Output of a DFT surrogate (not calculations).

At the ML-r2SCAN+rVV10 level, the (100) face of cubic Sr₃NaSiS₃ (space group I4̄3m) shows an ionisation energy of 3.66 eV.